Machine-learning estimates, not calculations

ML-predicted HSE gives the H-Na pair (H_i–Na_i) in beta-gallium sesquioxide [C2/m, monoclinic] (remark: shallow levels aren't counted) a trap level Et − Ev (2+/0) of 4.07 eV.
surrogate HSE gives the La-N pair (La_Ti–N_O) in rutile (titanium(IV) oxide) (remark: shallow levels aren't counted) a trap level Et − Ev (4+/3+) of 1.61 eV.
surrogate HSE predicts that the Mo-O pair (Mo_La–O_Al) in rhombohedral perovskite lanthanum aluminium oxide (remark: shallow levels aren't counted) has a trap level Et − Ev (3-/4-) of 4.8 eV.
ML-predicted HSE gives the Li-S pair (Li_In–S_P) in InP (indium monophosphide) (remark: shallow levels aren't counted) an acceptor ionization energy (0/-) of 0.09 eV.
estimated HSE gives the N-Sn pair (N_C–Sn_C) in 3C-carborundum (remark: shallow levels aren't counted) a trap level Et − Ev (2+/+) of 0.24 eV.
estimated HSE predicts that the Ba-Fe pair (Ba_W–Fe_W) in 2H-tungsten(IV) sulfide [P63/mmc, hexagonal] (remark: shallow levels aren't counted) has a trap level Et − Ev (-/2-) of 0.95 eV.
surrogate HSE gives I on Se's site next to interstitial H in 2H-WSe2 [P63/mmc] (remark: shallow levels aren't counted) a trap level Et − Ev (2+/+) of 0.84 eV.
ML-HSE predicts that the Mo-H pair (Mo_Si–H_i) in tetragonal HfSiO4 (hafnium(IV) silicate) [I41/amd, tetragonal] (remark: shallow levels aren't counted) has a trap level Et − Ev (3+/2+) of 2.7 eV.
surrogate HSE gives the Na-Si pair (Na_Ga–Si_Ga) in GaAs (gallium monoarsenide) (remark: shallow levels aren't counted) an acceptor ionization energy (0/-) of 0.11 eV.
surrogate HSE gives the Mg-Na pair (Mg_Al–Na_Al) in AlN (aluminium nitride) (remark: shallow levels aren't counted) an acceptor ionization energy (0/-) of 1 eV.
estimated HSE gives the P-vacancy pair (P_As–Vac_Al) in AlAs (aluminium arsenide) (remark: shallow levels aren't counted) an acceptor ionization energy (0/-) of 0.61 eV.
ML-predicted HSE gives the Ge-C pair (Ge_Al–C_i) in corundum (aluminum(III) oxide) (remark: shallow levels aren't counted) a trap level Et − Ev (5+/3+) of 1.36 eV.